Estimates, from a fitted model

For each compound: ML-estimated energy gap [eV]; ML-estimated Debye temperature [K]; ML-estimated formation energy [eV per atom]
Cd0.9Zn0.1CO3 | 4.8, 395, -1.6
Bi2ZnV2O9 | 2.4, 333, -1.9
NaNb3Cr4O12 | 1.2, 604, -2.6
GaCsI4 | 3.0, 102, -1.0
SrFeTeO | 1.4, 248, -1.7
Tl5ZnYO10 | 2.2, 279, -1.4
W2NaRb3O8 | 5.6, 230, -2.3
Mo2Li2O7 (P-1) | 3.5, 358, -2.1
SnCrTe3 | 0.20, 181, -0.31
In0.09Ga0.91N | 2.9, 591, -0.65
TaCuCs2O4 | 3.1, 196, -2.2
Ca0.83Cd0.17CO3 | 5.8, 451, -2.3
Cu0.56Ag1.44ZnSnS4 | 1.6, 252, -0.51
GaN0.72As0.28 (P63mc) | 1.4, 485, -0.48
Na2HgHf2Te6 | 0.9, 132, -0.9
Be0.85Ba0.15S | 3.8, 489, -1.4
Nb4CaO11 | 3.7, 452, -3.0
HgBi2S3.6O0.4 | 1.2, 160, -0.38
Ge3Zn6S14Cl14N6 | 2.9, 198, -0.54
CsSe8Rh5 | 0.59, 224, -0.57
Pr2NCl2.28Br0.72 | 3.5, 230, -2.4
BaKSb | 1.2, 172, -0.9
Na2Cu2SnO4 | 2.3, 323, -1.4
Bi7Li4Rb3O14 | 2.8, 199, -1.5